Surrogate-model predictions

Ru in P63/mmc, P migration by the vacancy mechanism, hcp, on Ru's site, paired with a vacancy of Ru | surrogate r2SCAN | migration barrier: 1.75 eV
bromellite (BeO), Na-Mo pair (Na$_\text{Be}$–Mo$_\text{Be}$) | surrogate HSE06 | binding energy (positive if they attract) (Mo_Be(+2) + Na_Be(0) → Mo_Be–Na_Be(+2)): 0.33 eV
BN in P63/mmc, Ru migration by the interstitial mechanism, hexagonal, charge +2 | ML-predicted HSE06 | migration barrier: 0.84 eV
monoclinic HfO$_{2}$, Cu-Cu pair (Cu$_\text{i}$–Cu$_\text{i}$) | estimated HSE06 | binding energy (positive if they attract) (between neutral defects): 1.31 eV
HfZrO4 in Pc, Al on Zr's site next to Ca on Zr's site, an ordered alloy | ML-HSE06 | binding energy (positive if they attract) (between neutral defects): 1.19 eV
alpha-Al2O3 in R-3c, Br on O's site next to In on Al's site | ML-predicted HSE06 | binding energy (positive if they attract) (Fermi level at the conduction band's bottom): 0.8 eV
zinc-blende ZnS in F$\bar{4}$3m, #216, Sc-C pair (Sc$_\text{Zn}$–C$_\text{Zn}$) | ML-HSE06 | binding energy (positive if they attract) (C_Zn(+2) + Sc_Zn(+1) → C_Zn–Sc_Zn(+3)): -0.45 eV
GaAs, interstitial Nb (Nb$_\text{i}$) diffusion, 1+ charge state | ML-predicted HSE06 | migration barrier: 1.54 eV
alpha-SnO, Zr-Sc pair (Zr$_\text{Sn}$–Sc$_\text{Sn}$) | ML-predicted HSE06 (remark: shallow levels aren't counted) | transition level below conduction band (+1/-1): 0.33 eV
GaSb, Li-Ga pair (Li$_\text{Ga}$–Ga$_\text{Sb}$) | surrogate HSE06 | binding energy (positive if they attract) (Ga_Sb(0) + Li_Ga(-2) + 2 h⁺ → Ga_Sb–Li_Ga(0)): 0.52 eV
rhombohedral LaAlO$_{3}$ in R$\bar{3}$c, #167, interstitial As (As$_\text{i}$) diffusion, rhombohedral, 5+ charge state | ML-predicted r2SCAN | migration barrier: 2.74 eV
cubic BAs in F-43m, Te on As's site next to interstitial vanadium (V, which isn't a vacancy) | estimated HSE06 (remark: shallow levels aren't counted) | transition level above valence band (+1/0): 1.6 eV
ZnTe, Ge-Cl pair (Ge$_\text{Zn}$–Cl$_\text{Te}$) | estimated HSE06 | binding energy (positive if they attract) (Fermi level at mid-gap): 0.7 eV
4H-SiC in P63mc, Al on C's site next to Cl on Si's site | estimated HSE06 (remark: shallow levels aren't counted) | transition level above valence band (+2/+1): 1.36 eV
zinc-blende Si$_{0.5}$Ge$_{0.5}$, complex of an interstitial vanadium atom and an Au dopant on a Si site, ordered alloy structure | ML-HSE06 (remark: shallow levels aren't counted) | transition level above valence band (+1/0): 0.15 eV
ZnO, interstitial B (B$_\text{i}$) diffusion, 1+ charge state | ML-predicted HSE06 | migration barrier: 1.16 eV